Note: every value here is a machine-learned estimate of the named method's result; none was calculated or measured. Some random noise has been added.

At the ML-estimated HSE06 level, the binding energy (energy released when two neutral defects form a neutral pair) for one W atom in an interstitial position and one B atom in an interstitial position side by side in bulk hexagonal BN is 2.9 eV.
In ML-estimated HSE06, the binding energy (cost of moving the two defects far apart, all species neutral) associated with the Pd_i defect next to Zn substituting for Al in Al2O3 (C2/m) is 5.74 eV.
The ML-estimated HSE06 result for the defect binding energy (pair and separate parts all uncharged, positive means bound) of B at a site normally held by Ti and substitutional Re on the Ti site in adjacent positions in the anatase TiO2 lattice is 1.4 eV.
Within ML-estimated HSE06, the neutral complex binding energy for Ag on the In sublattice paired with F on the O sublattice at nearest-neighbour distance in In2O3 (Ia-3) comes to about 1.8 eV.
The value we adopt for the ML-estimated HSE06 complex binding energy (sum of the two neutral formation energies minus that of the neutral pair) of a complex of Li at a site normally held by Sr and the Ag_i defect at nearest-neighbour separation in tetragonal SrTiO3 is 5.2 eV.
In ML-estimated HSE06, the binding energy (neutral pair relative to its separate neutral parts, positive if bound) associated with Br occupying one O site paired with the Mn_i defect at nearest-neighbour distance in TiO2 (I41/amd) is -0.7 eV.
As for the O interstitial immediately neighbouring Zr at a site normally held by Hf in HfO2 (P21/c) (remark: all defects neutral), the defect-pair binding energy with ML-estimated HSE06 comes out at about 0.5 eV.
The predicted neutral-state binding energy for interstitial Ni trapped at a vacancy left by a missing B atom in BAs, using ML-estimated HSE06, is 3.69 eV.
In ML-estimated HSE06, the binding energy (drop in energy from two distant neutral defects to one neutral pair) associated with the Se-on-O substitution immediately neighbouring Au at an interstitial site in anatase TiO2 is about 0.7 eV.
